NiPd2Sn [P4mm] by ML-r2SCAN => spin polarisation of current 26 %
ordered Ba1.5Ca0.5Ni [C2/m, no. 12] by ML-r2SCAN+rVV10 => spin polarisation of current 2 %
Hf2IrPd [P3, no. 143] by ML-r2SCAN => spin polarisation of current -1 %
Pt4CoSb [P21/m, no. 11] by ML-r2SCAN => spin polarisation of current 40 %
Sr2Sc7FeIr6O27 [P-3] by ML-r2SCAN => spin polarisation of current 5 %
Ce2Co15Mn2 [R-3m, no. 166] by ML-r2SCAN => spin polarisation of current 69 %
NiFe5Co6 [Cmmm, no. 65] by ML-r2SCAN => spin polarisation of current 78 %
TiNiGa [P-62m, no. 189] by ML-r2SCAN => spin polarisation of current 19 %
AcVOSe2 [C2/m, no. 12] by ML-r2SCAN => spin polarisation of current 97 %
Ga4Mn5Ru [P4/mmm] by ML-r2SCAN => spin polarisation of current 21 %
TiNi2Ge2Pt [I-43m] by ML-r2SCAN => spin polarisation of current 22 %
Cs2Ce2NpS6 [C2/m, no. 12] by ML-r2SCAN+rVV10 => spin polarisation of current 100 %
LaCoGe3 [Cmmm] by ML-r2SCAN => spin polarisation of current 17 %
VRu3B4 [P4mm, no. 99] by ML-r2SCAN => spin polarisation of current -7 %
CrRu6Ga5 [Immm] by ML-r2SCAN => spin polarisation of current -14 %
Mo4Ir15In [P4/mmm, no. 123] by ML-r2SCAN => spin polarisation of current 9 %
Ni2Fe3Cu [P63/mmc, no. 194] by ML-r2SCAN => spin polarisation of current 76 %
SV2Pd6 [R3m, no. 160] by ML-r2SCAN => spin polarisation of current -6 %
Mo2IrGa8 [C2/m, no. 12] by ML-r2SCAN => spin polarisation of current 12 %
Ni21Te2Ru6 [Fm-3m] by ML-r2SCAN => spin polarisation of current 33 %
Nd2Fe15Sb2 [R-3m, no. 166] by ML-r2SCAN (remark: 4f moments left out) => spin polarisation of current 67 %
Ru2OsB2 [P4/mbm, no. 127] by ML-r2SCAN => spin polarisation of current 2 %
Sr2PdVO6 [Pmmm, no. 47] by ML-r2SCAN => spin polarisation of current 16 %
ScSi4Os7Pd34 [P2/m] by ML-r2SCAN => spin polarisation of current 7 %